Surrogate-model predictions

Within estimated r²SCAN+rVV10, Pnma Ni2Si(101) on Fm-3m RbBr(100) (remark: this method failed a lab check: work of separation) is found to have a W_sep of 0.53 J/m².
Within estimated r²SCAN+rVV10, Fm-3m PbSe(100) on P42/mnm NiF2(100) is found to have a W_sep of 0.42 J/m².
P4/mbm Hf3Si2(110) on R-3 CaSnO3(0001) was studied in estimated r²SCAN+rVV10 (remark: this method failed a lab check: work of separation), where its W_sep equals 1.07 J/m².
Within estimated r²SCAN+rVV10, Immm Ti₃B₄ (001) with a Pm3̄m YZn (110) overlayer is found to have a W_sep of 2.55 J/m².
Fm3̄m NaF (100) with a Pm3̄m YZn (100) overlayer was studied in estimated r²SCAN+rVV10 (remark: this method failed a lab check: work of separation), where its W_sep equals 0.45 J/m².
Within estimated r²SCAN+rVV10, P63/mmc Be(10-10) on P21/c Co2Al9(001) is found to have a W_sep of 2.98 J/m².
Within estimated r²SCAN+rVV10, F4̄3m ZnSe (110) with a F4̄3m ErAuSn (110) overlayer is found to have a W_sep of 1.17 J/m².
Pm-3m MgPd(110) on Cmcm La3TaO7(001) was studied in estimated r²SCAN+rVV10 (remark: this method failed a lab check: work of separation), where its W_sep equals 1.05 J/m².
P6/mmm ZrB₂ (112̄0) with a Pnma Ni₂Si (101) overlayer was studied in estimated r²SCAN+rVV10, where its W_sep equals 4.35 J/m².
Within estimated r²SCAN+rVV10, P4/mmm MnIr (101) with a Fm3̄m Rh₂P (100) overlayer is found to have a W_sep of 4.6 J/m².
a film of Sr (111) on B-terminated VB₂ (0001) was studied in estimated r²SCAN+rVV10 (remark: this method has passed no lab check, and failed one on pairs that react), where its W_sep equals 2.94 J/m².
P4/mbm Hf3Si2(100) on Cmcm BaPd(010) was studied in estimated r²SCAN+rVV10, where its W_sep equals 1.67 J/m².
Fm3̄m Ir (100) with a Pm3̄m TmTl (111) overlayer was studied in estimated r²SCAN+rVV10, where its W_sep equals 4.14 J/m².
Cmc2₁ Sr₂Nb₂O₇ (010) with a Fd3̄m CoAl₂O₄ (100) overlayer was studied in estimated r²SCAN+rVV10, where its W_sep equals 1.04 J/m².
4H SiC (112̄0) with a Pmc2₁ AlInN₂ (010) [wurtzite (10-10)] overlayer was studied in estimated r²SCAN+rVV10, where its W_sep equals 2.63 J/m².
Within estimated r²SCAN+rVV10, Pm3̄m BaNbO₃ (100) with a P6/mmm YSi₂ (112̄0) overlayer is found to have a W_sep of 1.52 J/m².
Within estimated r²SCAN+rVV10, a film of CoAl (110) on BaO-terminated BaTiO₃ (001) (remark: this method failed a lab check: a work of adhesion's change between two substrates) is found to have a W_sep of 0.81 J/m².
Within estimated r²SCAN+rVV10, Pm3̄m Ti₃InN (110) with an I4/mmm WSi₂ (101) overlayer is found to have a W_sep of 4.8 J/m².
Within estimated r²SCAN+rVV10, Pm3̄m RuAl (110) with a Pm3̄m LuPd (111) overlayer is found to have a W_sep of 3.42 J/m².
Within estimated r²SCAN+rVV10, Ir(111) on ThO2(110) (fluorite structure) (remark: this method failed a lab check: a work of adhesion's change between two substrates) is found to have a W_sep of 1.35 J/m².
Within estimated r²SCAN+rVV10, Cmcm Pd₃Te₂ (021) with a P6₃/mmc Ti₃Al (0001) overlayer is found to have a W_sep of 3.51 J/m².
Within estimated r²SCAN+rVV10, a film of Bi (0001) on rutile-type SiO₂ (100) (remark: this method failed a lab check: a work of adhesion's change between two substrates) is found to have a W_sep of 0.28 J/m².
Within estimated r²SCAN+rVV10, Cmcm ScGe (010) with a P6₃/mmc Ti (101̄0) overlayer is found to have a W_sep of 2.91 J/m².
Fm3̄m K₂Te (110) with a P6/mmm LaCu₂ (101̄1) overlayer was studied in estimated r²SCAN+rVV10 (remark: this method failed a lab check: work of separation), where its W_sep equals 0.67 J/m².
Within estimated r²SCAN+rVV10, I4̄2d CuInTe₂ (110) with an I4₁/a CaMoO₄ (101) overlayer is found to have a W_sep of 0.39 J/m².
C2/m TaSb₂ (101̄) with a P6₃/mmc Nd (0001) overlayer was studied in estimated r²SCAN+rVV10, where its W_sep equals 2.07 J/m².
Within estimated r²SCAN+rVV10, R3̄c Zr₃O (0001) with a Fm3̄m La (111) overlayer is found to have a W_sep of 2.56 J/m².
Within estimated r²SCAN+rVV10, P6̄2m SrP (101̄0) with a Fm3̄m YSe (100) overlayer (remark: this method failed a lab check: work of separation) is found to have a W_sep of 1.08 J/m².
P4/mmm MnPd (001) with a P4/nmm HfSiS (001) overlayer was studied in estimated r²SCAN+rVV10, where its W_sep equals 1.63 J/m².
Fm3̄m Th (111) with an I4₁/amd WB (001) overlayer was studied in estimated r²SCAN+rVV10, where its W_sep equals 3.7 J/m².
Within estimated r²SCAN+rVV10, R3̄ Mo₃Te₄ (011̄2) with a Cmcm LaRh (010) overlayer is found to have a W_sep of 1.17 J/m².
Within estimated r²SCAN+rVV10, C2/m BaBiO₃ (010) with a P4/nmm AcOCl (001) overlayer is found to have a W_sep of 1 J/m².